ML estimates for possibly hypothetical materials (not first-principles results).

monoclinic C10H16Cl6 (C2/c, No. 15) by ML-r²SCAN+rVV10 shifted to the HSE06 gap => refractive index n (λ → ∞) 1.66
cubic Sb14Ta3Ti6Zr2 (F-43m, No. 216) by ML-r²SCAN+rVV10 => imaginary dielectric function ε_2 (interband only) at 1.25 eV 23.1
orthorhombic Cr4Ir6Pt12Sn3 (Cmmm, No. 65) by ML-r²SCAN => absorptive part ε_2 of the complex permittivity for 633 nm light 29.4
orthorhombic NiO4S (Cmcm, No. 63), 300 K by ML-r²SCAN+U => median lifetime of the phonons responsible for heat conduction 8.0 ps
trigonal Fe3NbO14Si2Sr3 (P321, No. 150) by ML-r²SCAN+U shifted to the HSE06 gap => refractive index n (λ → ∞) 1.87
amorphous B34In31Sn27Zn8 oxide by ML-r²SCAN+rVV10 (remark: a learned potential made the glass) => bond length averaged over all bonds 1.956 Å
rhombohedral BiS3Y (R3c, No. 161), 300 K by ML-r²SCAN => c-axis phonon thermal conductivity k_ph 2.10 W/(m·K)
triclinic BaF12Sb2 (P-1, No. 2) by ML-r²SCAN+rVV10 and r²SCAN => average longitudinal optical (LO) phonon energy 33.2 meV
monoclinic C2H6NiO6 (P21/c, No. 14), (010) surface plane by ML-r²SCAN+U => estimated band gap at the surface 4.29 eV
tetragonal Ag6Br7ClO2Y2 (P4mm, No. 99) by ML-r²SCAN shifted to the HSE06 gap with spin–orbit coupling => index of refraction for c-polarized light (589 nm) 2.22
tetragonal AuIn5Rh4 (P4/mmm, No. 123) by ML-r²SCAN => average interband ε₂ between 800 and 2500 nm 31.7
tetragonal AcS3Sc (I-4c2, No. 120) by ML-r²SCAN => largest electromechanical coupling k_t² 0.59 %
triclinic NaNdO7Ta2 (P-1, No. 2) by ML-r²SCAN shifted to the HSE06 gap => birefringence at 589 nm 0.046
monoclinic Al2Ga3Zn3 (C2/m, No. 12) by ML-r²SCAN => reflectivity at 550 nm 86.3 %
orthorhombic Bi2MnO8Rh (Cmmm, No. 65) by ML-r²SCAN => magnetic moment 0.003 μ_B/atom
delafossite ErKSe2 by ML-r²SCAN+rVV10 (remark: 4f levels left out) => estimated smallest direct gap including spin–orbit coupling (SOC) 3.05 eV